# Values estimated by a neural network for real and hypothetical materials (not first-principles results)

ordered CdSnAs₀.₅P₁.₅ in C2, monoclinic by ML-r2SCAN+rVV10 and r2SCAN → electron polaron binding 3 meV
ordered Ba₀.₅Sr₀.₅CuAs in P4/mmm, tetragonal by ML-r²SCAN → elastic constant (C12) 24 GPa
RbSnPS₄ in P2₁/c, monoclinic by ML-r²SCAN → vibrational free energy (100 K) 31.1 meV/atom
La₁₆Ge₄Sb₃Te₈P in P2/m, monoclinic by ML-r2SCAN+rVV10 → reflectance (dip in reflectance) 28.7 %
SrPt₂CuGa₂ in P3̄m1, trigonal by ML-r²SCAN → resistivity times mean free path along best axis 9.3 ×10⁻¹⁶ Ω m²
LaMg₃Bi₃ in R3̄, rhombohedral, calcium on the lanthanum site (Ca_La) by ML-HSE06 (remark: further charges may be stable) → transition level below conduction band (0/-1) 1.07 eV
amorphous B59Ta25Mg16 oxide by ML-r2SCAN+rVV10 (remark: a learned potential made the glass) → mean bond length 1.727 Å
C18H20Au2N8 in P-1 by ML-r2SCAN+rVV10 → gap slope with pressure -181 meV/GPa
Ba₆PtGa in R3̄, rhombohedral by ML-r²SCAN → elastic constant (C33) 23 GPa
La₂V₂Co₁₅ in R3̄m, rhombohedral by ML-r²SCAN → lowest plasma frequency 2.03 eV
Bi₂Te₂S in R3m, rhombohedral by ML-r2SCAN+rVV10 and r2SCAN → largest longitudinal g 86 mV m/N
Ca₅Rh₂SF₁₅ in I4̄, tetragonal by ML-r²SCAN → zero point energy 49.8 meV/atom
Ba₂Mg₉GeS₁₂ in Cmmm, orthorhombic, 300 K by ML-r²SCAN → median speed (heat carriers) 2.56 km/s
Sr₂Pd₄MgAs₃ in P4̄m2, tetragonal by ML-r²SCAN → lowest plasmon 13.4 eV
FeSnPO6 in P312 by ML-r²SCAN → predicted least direct gap 1.64 eV
GeSb₂Se₄ in R3̄m, rhombohedral by ML-r2SCAN + spin-orbit coupling → conduction spin splitting coefficient α 0.0000 eV Å